Machine-learning estimates, not calculations

formula; functional; remark; work of separation W_sep [J/m^2]
Pm-3m YbPd(110) on Pnnm CaBr2(110); ML-predicted r2SCAN+rVV10; this method failed a lab check: work of separation; 0.68